Task: estimate the ML-r²SCAN result for Mo2Ni5Ir2 (P-1).
Answer: shear modulus μ 108 GPa

Q: What does ML-r²SCAN+rVV10 with HSE06 band edges give for V(110)/Nb2O5(111)?
A: The n-type barrier height is 0.3 eV.

Task: estimate the ML-r²SCAN result for LiBe11NbO13(0001) (P3m1, #156).
Answer: surface energy per unit area 1.3 J/m2

Q: What does ML-r²SCAN+U give for Sr3FeWO7 (I4mm, #107) (remark: without LO-TO splitting)?
A: The highest phonon wavenumber at q = 0 (without LO–TO splitting) is 804 cm^-1.